Machine-learning estimates, not calculations

Formula, Method, Remark, Result
HoHg (100) [Pm-3m] on Cu (111) [Fm-3m], surrogate r²SCAN+rVV10, -, work of separation (WoS) 2.96 J/m^2
RuAl (100) [Pm-3m] on Mo3Si (100) [Pm-3n], surrogate r²SCAN+rVV10, -, work of separation (WoS) 6.01 J/m^2
Ba2ZrS4 (001) [I4/mmm] on MgTe2 (100) [Pa-3], surrogate r²SCAN+rVV10, -, work of separation (WoS) 0.61 J/m^2
TiTc (110) [Pm-3m] on TiRe (100) [Pm-3m], surrogate r²SCAN+rVV10, -, work of separation (WoS) 5.58 J/m^2
BAs (100) [F-43m] on BaS3 (001) [P-42_1m], surrogate r²SCAN+rVV10, -, work of separation (WoS) 1.12 J/m^2
Zr2InN (10-10) [P6_3/mmc] on WP2 (010) [Cmc2_1], surrogate r²SCAN+rVV10, -, work of separation (WoS) 1.88 J/m^2
CdCl2 (0001) [R-3m] on Li2Te (111) [Fm-3m], surrogate r²SCAN+rVV10, -, work of separation (WoS) 0.19 J/m^2
Fd-3m LuRh2(110) on P6/mmm TaB2(10-11), surrogate r²SCAN+rVV10, -, work of separation (WoS) 3.76 J/m^2
NdTe (100) [Fm-3m] on AuSn (10-10) [P6_3/mmc], surrogate r²SCAN+rVV10, -, work of separation (WoS) 1.14 J/m^2
Al3Sc(111) on PtCoO2(11−20) (delafossite structure), surrogate r²SCAN+rVV10, "this method has passed no lab check, and failed one on pairs that react", interfacial cleavage energy 3.52 J/m^2
B13C2 (0001) [R-3m] on Pd3B (010) [Pnma], surrogate r²SCAN+rVV10, -, work of separation (WoS) 3.54 J/m^2
TiSe (10-10) [P6_3/mmc] on ZnSe (110) [F-43m], surrogate r²SCAN+rVV10, this method failed a lab check: work of separation, work of separation (WoS) 0.26 J/m^2
NdZn (100) [Pm-3m] on La (0001) [P6_3/mmc], surrogate r²SCAN+rVV10, -, work of separation (WoS) 2.03 J/m^2
PtCoO2 (11-20) [R-3m] on Co (10-10) [P6_3/mmc], surrogate r²SCAN+rVV10, -, work of separation (WoS) 2.89 J/m^2
InGa3N4 (010) [Cm] [wurtzite (11-20)] on GaP (100) [F-43m], surrogate r²SCAN+rVV10, -, work of separation (WoS) 1.8 J/m^2
CuPd (110) on a MoSi2 (001) substrate, surrogate r²SCAN+rVV10, "this method has passed no lab check, and failed one on pairs that react", interfacial cleavage energy 4.01 J/m^2
WSi2 (110) [I4/mmm] on TiSe2 (0001) [P-3m1], surrogate r²SCAN+rVV10, -, work of separation (WoS) 0.95 J/m^2
W (110) [Pm-3n] on Pr2O2S (0001) [P-3m1], surrogate r²SCAN+rVV10, this method failed a lab check: work of separation, work of separation (WoS) 1.96 J/m^2
I4/mmm Rb2HgO2(001) on Fm-3m SrS(100), surrogate r²SCAN+rVV10, -, work of separation (WoS) 0.68 J/m^2
LaBi (100) [Fm-3m] on HfIr3 (111) [Pm-3m], surrogate r²SCAN+rVV10, -, work of separation (WoS) 2.56 J/m^2
Nb5Se4 (100) [I4/m] on InSe (0001) [P-6m2], surrogate r²SCAN+rVV10, this method failed a lab check: work of separation, work of separation (WoS) 0.17 J/m^2
In(101) on MgGa2O4(001) (spinel structure), surrogate r²SCAN+rVV10, this method failed a lab check: a work of adhesion's change between two substrates, interfacial cleavage energy 0.48 J/m^2
Fm-3m ThN(100) on Fm-3m Pd(111), surrogate r²SCAN+rVV10, -, work of separation (WoS) 3.96 J/m^2
LuPd (100) [Pm-3m] on CoPt (001) [P4/mmm], surrogate r²SCAN+rVV10, -, work of separation (WoS) 3.96 J/m^2
PdAs2 (100) [Pa-3] on TiB (001) [Pnma], surrogate r²SCAN+rVV10, -, work of separation (WoS) 3.6 J/m^2
Si (110) [Fd-3m] on LaCrO3 (100) [Pnma], surrogate r²SCAN+rVV10, -, work of separation (WoS) 2.29 J/m^2
Fd-3m HfMo2(111) on Fm-3m Cu(110), surrogate r²SCAN+rVV10, -, work of separation (WoS) 3.88 J/m^2
Pm-3n Nb3Au(100) on Pnma TiSi(110), surrogate r²SCAN+rVV10, -, work of separation (WoS) 3.79 J/m^2
Fe3Si (100) [Fm-3m] on FeCo (110) [Pm-3m], surrogate r²SCAN+rVV10, -, work of separation (WoS) 4.75 J/m^2
Bi (0001) [R-3m] on CoSn2 (110) [I4/mcm], surrogate r²SCAN+rVV10, -, work of separation (WoS) 0.81 J/m^2
Bi2O2Se (103) [I4/mmm] on Dy2O2Te (103) [I4/mmm], surrogate r²SCAN+rVV10, -, work of separation (WoS) 1.32 J/m^2
I41/a CaWO4(001) on P4/nmm BiOF(001), surrogate r²SCAN+rVV10, -, work of separation (WoS) 0.78 J/m^2